Rough figures, taken from calculations and perturbed at random.

Approximate HSE06 predicts the binding energy (positive if they attract) (between neutral defects) for the (Ge_Ga–Zn_Ga) defect complex in β-Ga2O3 to be 3.64 eV.
The migration barrier (in all three dimensions) obtained with approximate r2SCAN for interstitial bromine diffusion in TiO2 (P42/mnm, rutile, q = +1) is about 0.65 eV.
For the energy relative to the main interface site (as an interstitial, in the interior of GaAs) of the Cu interstitial at the interface between GaAs and the Ge(001) substrate (1.55 x 10^14 cm^-2) (remark: another sort of site lies lower), approximate r2SCAN yields about 0.31 eV.
The binding energy (positive if they attract) (between neutral defects) that approximate HSE06 assigns to the (B_Be–B_Be) defect complex in wurtzite BeO (P63mc) is 3.59 eV.
The partition energy (inside Al0.25Ga0.75N less inside GaN) that approximate HSE06 assigns to F as an interstitial at the interface of Al0.25Ga0.75N on GaN(0001) (2.85×10¹⁴ per cm²) is -0.07 eV.
This section concerns N on O's site next to interstitial H in wurtzite ZnO (P63mc), whose transition level above valence band (+1/0) in approximate PBE0 is about 0.83 eV.
For a system consisting of Ba3TiS5 (001)/PbSe (100), the approximate r²SCAN+rVV10 with HSE06 band edges valence offset (film less substrate) is -1.1 eV.
We consider the (C_Al–N_O) defect complex in alpha-Al2O3 (R-3c), for which the approximate r2SCAN transition level above valence band (0/-2) is about 4.35 eV.
We report the approximate r²SCAN (VASP, on a learned potential's structure, cutoff ev: 450, mesh ang: 32, semicore: True) segregation energy per defect for the Ru grain boundary on (10-14) with interstitial hole 1 occupied by S as about -2.9 eV.
Method: approximate HSE06; property: transition level above valence band (+1/0); structure: the (Ta_Sn–V_Sn) defect complex in rutile SnO2 (P42/mnm) (remark: Ta_Sn–v_Sn(+1) can rearrange into a lower defect; the host may rearrange around Ta_Sn–v_Sn(+1); the host may rearrange around Ta_Sn–v_Sn(0); Ta_Sn–v_Sn can rearrange into a lower defect); value: 1.13 eV.
